Estimates, from a fitted model

ML-estimated incompressibility [GPa]
La2ZnO4: 116
Pnma La2Si4CN6: 156
ErYRh2Ga: 113
PrCrS3: 97
VPRh: 206
CoNiPd6: 185
Ca3Eu4Mg2H18: 42.6
V0.98Te0.02Cl2: 24.7
Ca6Zn3In6Ga2Sb14: 43.9
Ba0.92Ni4Sn5.83Sb6.17: 86
NiSeSn: 98
MgV2: 106
LaOs4O12: 165
Fe0.85Cu0.15: 141
Pnma Eu0.95Nd0.05NiO3: 183
LaB5.1765Mg0.9135: 144
Zr2Rh0.04C0.96S: 181
Na3GaH6: 19.1
Pb(OH)2: 21.1
YBe4P12: 77
NbMn: 165
Gd0.1La0.9BO3: 127
K0.9Na1.1MgC2O6: 57
Ca2Ga5: 53
LuO2: 185
Al2.01GeO4.43F1.86H0.14: 148
Cs2WO0.9Cl5.1: 13.1
HfMg9: 43.5
P63/mmc Ti3Si0.21Ge0.79C2: 182
Zr3MoO9: 154
P42/mnm Co2S6Te: 72
Ga0.9Al0.1P: 86